Estimates, from a fitted model

Each compound, then its ML-estimated enthalpy of formation ΔH_f [eV per atom]
Zr$_{2}$La$_{2}$S$_{7}$: -2.15
Cr$_{4}$Y$_{2}$Sr$_{4}$I$_{4}$O$_{17}$: -2.49
TeAs$_{3}$: -0.04
Fe$_{2}$GeO$_{5}$: -1.77
Ga$_{11}$Nd$_{3}$: -0.55
CaSi$_{3}$: -0.29
Sr3WN4: -1.09
ZrFeO$_{3}$: -2.81
ZnSr$_{3}$N$_{2}$O: -1.36
GaI$_{3}$Mo$_{2}$Na$_{4}$O$_{17}$: -1.52
C$_{4}$CdF$_{6}$: -1.35
Ti$_{0.8}$Sc$_{0.2}$N$_{0.97}$O$_{0.23}$: -2.07
Mg(YH4)2: -0.52
ScTl4I3O15: -0.93
HoHO$_{2}$: -2.91
In$_{2}$TlTaLa$_{2}$O$_{10}$: -2.65
ferric iodide (FeI$_{3}$): -0.30
Al$_{24}$Y$_{5}$: -0.32
Pr2S3O12: -2.41
KNi(SeO4)2: -1.12
VTa$_{5}$N$_{6}$: -1.20
Na2MoF6: -2.86
antimony(V) fluoride (SbF$_{5}$): -2.26
Na$_{4}$Te: -0.60
Cr$_{3}$BiSe$_{6}$: -0.61
SrS$_{4}$Bi$_{2}$: -0.90
LaP$_{3}$ (P6$_{3}$/mmc, #194): -0.95
In$_{2}$Y$_{5}$: -0.44
Co$_{6}$Ga$_{23}$Mg$_{4}$: -0.24
TmOF: -4.23
LuTeI: -1.49
ZrCo2O5: -2.20